Estimated by a model fitted to DFT

HfO2 (Pca21), N on O's site next to S on O's site by ML-DFT-HSE06 -> binding energy (positive if they attract) (between neutral defects) 0.4 eV
3C-SiC (F-43m), S on Si's site next to Y on Si's site by surrogate DFT-HSE06 -> binding energy (positive if they attract) (S_Si(+2) + Y_Si(-1) → S_Si–Y_Si(+1)) 1.26 eV